Surrogate-model predictions

bulk 2H-WS<sub>2</sub>, interstitial P (P<sub>i</sub>) diffusion, 1- charge state / ML-estimated r2SCAN meta-GGA / migration barrier 1.14 eV
β-Si<sub>3</sub>N<sub>4</sub>, antisite Si on the N sublattice adjacent to substitutional Sr on the Si site (SiN–SrSi) / ML-HSE06 hybrid DFT (remark: shallow levels aren't counted) / (2+/3+) level relative to the valence band maximum 1.28 eV
wurtzite GaN, interstitial Cu (Cu<sub>i</sub>) diffusion, 2+ charge state / ML-HSE06 hybrid DFT / migration barrier 0.88 eV
C (No. 227), substitutional Ag atom adjacent to a substitutional Be atom (AgC–BeC) / ML-estimated HSE06 hybrid DFT (remark: shallow levels aren't counted) / (2-/1-) level relative to the valence band maximum 3.16 eV
rhombohedral perovskite AlLaO<sub>3</sub>, substitutional Li on the La site adjacent to a missing O atom (LiLa–VO) / estimated HSE06 hybrid DFT / pair binding energy (neutral defects, isolated defects minus complex) 7.3 eV
3C-SiC (No. 216), K interstitial adjacent to a Ni interstitial (K<sub>i</sub>–Ni<sub>i</sub>) / surrogate HSE06 hybrid DFT / pair binding energy (neutral defects, isolated defects minus complex) 0.24 eV
diamond cubic Si (Fd-3m), S on Si's site next to interstitial Mn / ML-HSE06 hybrid DFT (remark: shallow levels aren't counted) / (0/1+) level relative to the valence band maximum 1.03 eV
ZnGaInO<sub>4</sub> (No. 10), substitutional Y on the Zn site adjacent to a H interstitial (Y<sub>Zn</sub>–H<sub>i</sub>), ordered alloy structure / ML-HSE06 hybrid DFT / pair binding energy (neutral defects, isolated defects minus complex) -0.18 eV
monoclinic HfO2 (P21/c), P on Hf's site next to a vacancy of O / ML-HSE06 hybrid DFT (remark: shallow levels aren't counted) / (1-/0) level relative to the valence band maximum 4.25 eV
alpha-Al2O3 (R-3c), Fe on Al's site next to interstitial H / surrogate HSE06 hybrid DFT / pair binding energy (Fe<sub>Al</sub><sup>×</sup> + H<sub>i</sub><sup>•</sup> → (Fe<sub>Al</sub>-H<sub>i</sub>)<sup>•</sup>, isolated defects minus complex) 0.2 eV
ZrHfO<sub>4</sub> (No. 7), substitutional Se on the O site adjacent to substitutional Ta on the Hf site (SeO–TaHf), ordered alloy structure / ML-predicted HSE06 hybrid DFT / pair binding energy (neutral defects, isolated defects minus complex) 0.46 eV
ordered zinc-blende SiGe, interstitial La (La<sub>i</sub>) diffusion, 3+ charge state / ML-predicted r2SCAN meta-GGA / migration barrier 1.47 eV
fcc Au, interstitial He (He<sub>i</sub>) diffusion / surrogate r2SCAN meta-GGA / migration barrier 0.16 eV
monoclinic ZrO<sub>2</sub>, interstitial Na (Na<sub>i</sub>) diffusion, 1+ charge state / ML-HSE06 hybrid DFT / migration barrier 2.28 eV
wurtzite ZnO, substitutional Sr on the Zn site adjacent to a missing Zn atom (SrZn–VZn) / surrogate HSE06 hybrid DFT (remark: shallow levels aren't counted) / (1-/0) level's depth below the conduction band minimum 1.57 eV
rutile TiO<sub>2</sub> (No. 136), substitutional La on the Ti site adjacent to substitutional S on the O site (LaTi–SO) / ML-estimated HSE06 hybrid DFT / pair binding energy (La<sub>Ti</sub>′ + S<sub>O</sub><sup>••</sup> → (La<sub>Ti</sub>-S<sub>O</sub>)<sup>•</sup>, isolated defects minus complex) 0.3 eV
diamond-cubic Ge, substitutional As atom adjacent to a Ge self-interstitial (As<sub>Ge</sub>–Ge<sub>i</sub>) / ML-HSE06 hybrid DFT (remark: shallow levels aren't counted) / (1+/3+) level relative to the valence band maximum 0.03 eV
BN (F-43m), Ga on B's site next to Si on B's site / estimated HSE06 hybrid DFT / pair binding energy (neutral defects, isolated defects minus complex) 0.69 eV
rock-salt TaC, Ga–vacancy pair moving on the Ta sublattice / ML-estimated r2SCAN meta-GGA / migration barrier 4.72 eV
zinc-blende GaAs, substitutional Mo on the Ga site adjacent to a Cr interstitial (Mo<sub>Ga</sub>–Cr<sub>i</sub>) / surrogate HSE06 hybrid DFT / pair binding energy (Mo<sub>Ga</sub><sup>•</sup> + Cr<sub>i</sub><sup>•</sup> → (Mo<sub>Ga</sub>-Cr<sub>i</sub>)<sup>••</sup>, isolated defects minus complex) 0.13 eV
zinc-blende ZnSe (No. 216), substitutional Li on the Zn site adjacent to substitutional Y on the Zn site (LiZn–YZn) / ML-HSE06 hybrid DFT / pair binding energy (Fermi level in the middle of the gap, isolated defects minus complex) 0.43 eV
zinc-blende ZnTe, interstitial Mn (Mn<sub>i</sub>) diffusion, 1+ charge state / ML-r2SCAN meta-GGA / migration barrier 0.47 eV
beta-Ga<sub>2</sub>O<sub>3</sub>, substitutional Si on the O site adjacent to a Be interstitial (Si<sub>O</sub>–Be<sub>i</sub>) / surrogate HSE06 hybrid DFT / pair binding energy (Si<sub>O</sub><sup>••</sup> + Be<sub>i</sub><sup>••</sup> → (Si<sub>O</sub>-Be<sub>i</sub>)<sup>••••</sup>, isolated defects minus complex) -0.81 eV
alpha-quartz GeO2 (P3121), S on O's site next to Si on Ge's site / estimated HSE06 hybrid DFT (remark: shallow levels aren't counted) / (1+/2+) level relative to the valence band maximum 1.3 eV